Surrogate-model predictions

| Formula | Functional | Remark | Work of separation [J m-2] |
|---|---|---|---|
| Fm-3m Au(111) on I4/mcm Mo5Ge3(110) | ML-estimated r²SCAN+rVV10 | - | 2.9 |
| MgCu2-type ZrW2 (110)/tetragonal Pd4Se (100) interface | ML-estimated r²SCAN+rVV10 | - | 5.2 |
| monoclinic Ta6S (10-1)/hexagonal Ti2GaC (0001) interface | ML-estimated r²SCAN+rVV10 | - | 4 |
| I4/m Ga2Te5(100) on Cmc21 Cs2S3(110) | ML-estimated r²SCAN+rVV10 | - | 0.4 |
| Pt3Sn (111)/matlockite-type LaOCl (001) | ML-estimated r²SCAN+rVV10 | this method failed a lab check: a work of adhesion's change between two substrates | 0.5 |
| Mn5Si3-type Ti5Si3 (10-10)/cubic VH2 (110) interface | ML-estimated r²SCAN+rVV10 | - | 4.4 |
| cubic Fe4N (110)/orthorhombic FeP2 (010) interface | ML-estimated r²SCAN+rVV10 | this method failed a lab check: work of separation | 3.2 |
| cubic LaNi2 (100)/cubic FeS2 (100) interface | ML-estimated r²SCAN+rVV10 | this method failed a lab check: work of separation | 2.5 |
| Im-3m W(110) on P2/c ScTaO4(110) | ML-estimated r²SCAN+rVV10 | this method failed a lab check: work of separation | 1.4 |
| monoclinic As2Se3 (010)/cubic NbRuSb (110) interface | ML-estimated r²SCAN+rVV10 | - | 1.3 |
| monoclinic MoO2 (10-1)/tetragonal NbPd3 (112) interface | ML-estimated r²SCAN+rVV10 | - | 2.4 |
| corundum-type Cr2O3 (10-11)/cubic antiperovskite Ca3PN (100) interface | ML-estimated r²SCAN+rVV10 | - | 2.3 |
| cubic ScN (100)/wurtzite-stannite Cu2HgSiS4 (110) interface | ML-estimated r²SCAN+rVV10 | - | 0.5 |
| MAX-phase V2GaC (0001)/cementite-type Cr3C (010) interface | ML-estimated r²SCAN+rVV10 | - | 6.1 |
| hexagonal Hf (0001)/hexagonal SrIn2P2 (0001) interface | ML-estimated r²SCAN+rVV10 | this method failed a lab check: work of separation | 2.6 |
| hexagonal YGa2 (10-11)/hexagonal Cd (0001) interface | ML-estimated r²SCAN+rVV10 | - | 1.5 |
| P63/mmc TiSe(10-10) on P21/c Ag2SiS3(001) | ML-estimated r²SCAN+rVV10 | this method failed a lab check: work of separation | 0.6 |
| cubic NiMnSb (111)/B2 NdZn (100) interface | ML-estimated r²SCAN+rVV10 | - | 2.6 |
| cubic NaBr (100)/cubic CdSe (100) interface | ML-estimated r²SCAN+rVV10 | - | 0.5 |
| cubic Ni3Ge (100)/tetragonal W2B (001) interface | ML-estimated r²SCAN+rVV10 | - | 6.7 |
| Fm-3m VN(100) on P-3m1 MgBe2N2(10-11) | ML-estimated r²SCAN+rVV10 | this method failed a lab check: work of separation | 1.6 |
| hexagonal Zr5Si3 (10-10)/cubic ZnAl2O4 (110) interface | ML-estimated r²SCAN+rVV10 | this method failed a lab check: work of separation | 2.5 |
| tetragonal Cu2ZnSnSe4 (100)/B1 LiF (100) interface | ML-estimated r²SCAN+rVV10 | - | 0.1 |
| hexagonal Nb2AlC (10-10)/trigonal Te (10-10) interface | ML-estimated r²SCAN+rVV10 | this method failed a lab check: work of separation | 1.9 |